- Tl(10-10) contact to 1L Bi2Se3: ML-r²SCAN+rVV10 with HSE06 band edges (remark: this method failed a lab check) n-type barrier height -0.9 eV
- amorphous Sc0.8Ti0.2O1.6 gate dielectric on SiGe: ML-r²SCAN with hybrid band edges (remark: a learned potential made the glass; this method failed a lab check) conduction-band offset ΔE_c (Sc0.8Ti0.2O1.6 relative to SiGe) 1.5 eV
- Ti17Cd2Cu2Sn4 (P4/mmm): ML-r²SCAN shear modulus μ 56 GPa
- LiLaTiSiO6 (C2/m, #12): ML-HSE estimated E_g 4.6 eV